Throughout this document, values are a machine-learned model's estimates of what the named functional would produce, not calculations or measurements. Some random noise has been added.

The ML-estimated HSE06 value of the E_bind (neutral defects, positive if bound) for a substitutional selenium impurity at the oxygen site complexed with a substitutional barium impurity at the zinc site (Se_O–Ba_Zn) in monoclinic InGaZnO₄ (IGZO) (P2/m, an ordered alloy) is -0.4 eV.
What does ML-estimated HSE06 give for the binding energy (positive if they attract) (between neutral defects) of the Bi_O–Pt_i complex in bixbyite In2O3 (Ia-3)? 2.82 eV.
This section concerns a complex of a ruthenium interstitial and a silicon-for-selenium substitution in cubic zinc monoselenide, whose E_b (neutral defects, isolated defects minus complex) in ML-estimated HSE06 is 3.3 eV.
With exchange and correlation described by ML-estimated HSE06, the binding energy of the complex (neutral pair from neutral constituents, positive = bound) for a complex of a sulfur interstitial and fluorine substituting for oxygen (Sᵢ–F_O) in θ-Al₂O₃ (C2/m) is about 3.04 eV.
If you need the E_b for neutral pair from neutral constituents (positive means attraction) for Ag on Sc's site next to F on O's site in cubic Sc2O3 (Ia-3), ML-estimated HSE06 gives about 4.7 eV.
[ML-estimated HSE06] The pairing energy (neutral defects, > 0 is attractive) for tantalum on the tin site next to antimony on the oxygen site in rutile SnO$_2$ is 0.0 eV.
For a complex of an Au interstitial defect and a W interstitial defect in zinc-blende gallium antimonide (No. 216), the association energy (positive means attraction) for neutral defects expected from ML-estimated HSE06 is 0.7 eV.
Question: For the nearest-neighbour configuration of an adsorbed W atom and Br substituting for Se in monolayer MoSe$_2$, what is the neutral-state binding energy in ML-estimated HSE06? Answer: 2.15 eV.
According to ML-estimated HSE06, the pairing energy (neutral defects, positive if bound) for the (Mo_i + Ta_i) complex in C-type Sc2O3 equals about 0.2 eV.
Within ML-estimated HSE06, the binding energy (positive if they attract) (between neutral defects) for the (Nb(Ti) + Na(i)) complex in anatase O2Ti comes to 0.5 eV.
For reference, the ML-estimated HSE06 Eb for neutral defects (positive means attraction) for a nearest-neighbor Li_Si–Cr_i pair in zinc-blende SiC is 5.46 eV.
The neutral-state binding energy that ML-estimated HSE06 assigns to the 1NN complex of an adsorbed Au atom with an adsorbed Hf atom in monolayer MoS$_2$ is 2.81 eV.
The table lists the ML-estimated HSE06 Eb (neutral pair from neutral constituents, > 0 is attractive) for a Ru–Ru defect pair (Ruᵢ–Ruᵢ) in 2H-MoS₂ (P6₃/mmc, #194) as 1.1 eV.
The ML-estimated HSE06 functional places the binding energy (neutral pair from neutral constituents, > 0 is attractive) for the Ag–S complex (Ag$_{i}$–S$_{i}$) in cubic yttria (No. 206) at about 3.5 eV.
The ML-estimated HSE06 result for the E_bind (neutral defects, isolated defects minus complex) of a vacancy of Te next to Y on Cd's site in zinc-blende CdTe (F-43m) is 0.5 eV.
The ML-estimated HSE06 value of the binding energy Eb (neutral pair from neutral constituents, positive means attraction) for La on Ti's site next to vanadium on Ti's site in rutile TiO2 (P42/mnm) is about 3.39 eV.
Next is the Ag-Mn pair (Ag(Si)–Mnᵢ) in sinoite (disilicon dinitride oxide), where ML-estimated HSE06 puts the association energy (neutral defects, positive means attraction) at 6.2 eV.
